Surrogate-model predictions

zinc-blende GaP (space group F-43m, no. 216), B<sub>Ga</sub>-Y<sub>Ga</sub> complex
functional: ML-predicted hybrid DFT (HSE06)
E<sub>b</sub> for B<sub>Ga</sub><sup>0</sup> + Y<sub>Ga</sub><sup>0</sup> ⇌ (B<sub>Ga</sub>–Y<sub>Ga</sub>)<sup>0</sup> (> 0 is attractive): 0.23 eV

diamond cubic Si, Be<sub>i</sub>-C<sub>i</sub> complex
functional: estimated hybrid DFT (HSE06)
E<sub>b</sub> for Be<sub>i</sub><sup>+1</sup> + C<sub>i</sub><sup>0</sup> ⇌ (Be<sub>i</sub>–C<sub>i</sub>)<sup>+1</sup> (> 0 is attractive): 2.2 eV

AlN (aluminum nitride) (space group P6<sub>3</sub>mc, no. 186), migration of the Ar interstitial, wurtzite, q=0
functional: ML-hybrid DFT (HSE06)
migration barrier: 1.08 eV

alpha-Al2O3 (space group R-3c), Cl on O's site next to Fe on Al's site
functional: surrogate hybrid DFT (HSE06)
remark: shallow levels aren't counted
(-1/-2) double acceptor level below the conduction band: 0.12 eV

YF<sub>3</sub> (yttrium fluoride) (space group Pnma, no. 62), migration of the Cr interstitial, orthorhombic, q=+1
functional: ML-estimated DFT (r2SCAN)
migration barrier: 1.17 eV

ceria (CeO<sub>2</sub>), F<sub>O</sub>-Cu<sub>i</sub> complex
functional: ML-hybrid DFT (HSE06)
E<sub>b</sub> for F<sub>O</sub><sup>+1</sup> + Cu<sub>i</sub><sup>+1</sup> ⇌ (F<sub>O</sub>–Cu<sub>i</sub>)<sup>+2</sup> (> 0 is attractive): 0.09 eV

cubic GaAs, Li<sub>Ga</sub>-Mg<sub>Ga</sub> complex
functional: ML-predicted hybrid DFT (HSE06)
E<sub>b</sub> for Li<sub>Ga</sub><sup>0</sup> + Mg<sub>Ga</sub><sup>-1</sup> ⇌ (Li<sub>Ga</sub>–Mg<sub>Ga</sub>)<sup>-1</sup> (> 0 is attractive): 0.18 eV

zircon-type HfSiO<sub>4</sub>, substitutional Al on the Si site adjacent to interstitial vanadium
functional: ML-hybrid DFT (HSE06)
E<sub>b</sub> for Al<sub>Si</sub><sup>-1</sup> + vanadium<sub>i</sub><sup>-2</sup> ⇌ (Al<sub>Si</sub>–vanadium<sub>i</sub>)<sup>-3</sup> (> 0 is attractive): -0.65 eV

MgO (magnesium oxide) (space group Fm-3m, no. 225), Li<sub>Mg</sub>-Nb<sub>Mg</sub> complex
functional: ML-estimated hybrid DFT (HSE06)
remark: shallow levels aren't counted
(+2/+1) double donor level above the valence band: 2.98 eV

Au (space group Fm-3m, no. 225), diffusion of Au-site Te via Au vacancies, fcc
functional: surrogate DFT (r2SCAN)
migration barrier: 0.83 eV

ZrO2 (space group P42/nmc), Ti migration by the interstitial mechanism, tetragonal, charge +4
functional: ML-hybrid DFT (HSE06)
migration barrier: 2.39 eV

4H-SiC (space group P6<sub>3</sub>mc, no. 186), Mo<sub>Si</sub>-Ni<sub>i</sub> complex
functional: ML-predicted hybrid DFT (HSE06)
E<sub>b</sub> for Mo<sub>Si</sub><sup>+1</sup> + Ni<sub>i</sub><sup>0</sup> ⇌ (Mo<sub>Si</sub>–Ni<sub>i</sub>)<sup>+1</sup> (> 0 is attractive): 0.66 eV

zircon (ZrSiO<sub>4</sub>), C<sub>Zr</sub>-Ca<sub>Si</sub> complex
functional: ML-predicted hybrid DFT (HSE06)
E<sub>b</sub> for C<sub>Zr</sub><sup>0</sup> + Ca<sub>Si</sub><sup>0</sup> ⇌ (C<sub>Zr</sub>–Ca<sub>Si</sub>)<sup>0</sup> (> 0 is attractive): 2.32 eV

rutile TiO<sub>2</sub>, Ba<sub>Ti</sub>-La<sub>Ti</sub> complex
functional: estimated hybrid DFT (HSE06)
E<sub>b</sub> for Ba<sub>Ti</sub><sup>+1</sup> + La<sub>Ti</sub><sup>0</sup> ⇌ (Ba<sub>Ti</sub>–La<sub>Ti</sub>)<sup>+1</sup> (> 0 is attractive): 0.42 eV

wurtzite GaN (space group P63mc), Mg on Ga's site next to Na on Ga's site
functional: ML-hybrid DFT (HSE06)
E<sub>b</sub> for E<sub>F</sub> at midgap (> 0 is attractive): -0.7 eV

α-quartz SiO<sub>2</sub>, P<sub>O</sub>-H<sub>i</sub> complex
functional: ML-hybrid DFT (HSE06)
E<sub>b</sub> for E<sub>F</sub> at the CBM (> 0 is attractive): -0.42 eV

zinc-blende CdTe, Se<sub>Te</sub>-Si<sub>Cd</sub> complex
functional: ML-hybrid DFT (HSE06)
remark: shallow levels aren't counted
(+2/0) transition level above the valence band: 1.15 eV

2H-WSe2 (space group P63/mmc), vacancy of Se next to interstitial C
functional: ML-predicted hybrid DFT (HSE06)
E<sub>b</sub> for neutral defects (> 0 is attractive): 2.54 eV

GeO2 (space group P3121), Sb migration by the interstitial mechanism, α-quartz, charge +5
functional: ML-DFT (r2SCAN)
migration barrier: 1.71 eV

monoclinic Ga<sub>2</sub>O<sub>3</sub>, N<sub>O</sub>-Sb<sub>Ga</sub> complex
functional: estimated hybrid DFT (HSE06)
E<sub>b</sub> for N<sub>O</sub><sup>+1</sup> + Sb<sub>Ga</sub><sup>+2</sup> ⇌ (N<sub>O</sub>–Sb<sub>Ga</sub>)<sup>+3</sup> (> 0 is attractive): -0.68 eV

HfZrO4 (space group Pc), N on O's site next to Se on O's site, an ordered alloy
functional: estimated hybrid DFT (HSE06)
remark: shallow levels aren't counted
(+1/-1) transition level above the valence band: 2.56 eV

InGaZnO4 (space group P2/m), Cd on In's site next to interstitial Co, an ordered alloy
functional: surrogate hybrid DFT (HSE06)
E<sub>b</sub> for Cd<sub>In</sub><sup>0</sup> + Co<sub>i</sub><sup>+2</sup> ⇌ (Cd<sub>In</sub>–Co<sub>i</sub>)<sup>+2</sup> (> 0 is attractive): 1.18 eV

Si2N2O (space group Cmc21), C on N's site next to P on O's site
functional: ML-predicted hybrid DFT (HSE06)
remark: shallow levels aren't counted
(+1/0) donor level below the conduction band: 5.08 eV

ZB InP, Ga<sub>In</sub>-Y<sub>In</sub> complex
functional: ML-predicted hybrid DFT (HSE06)
E<sub>b</sub> for neutral defects (> 0 is attractive): 0.02 eV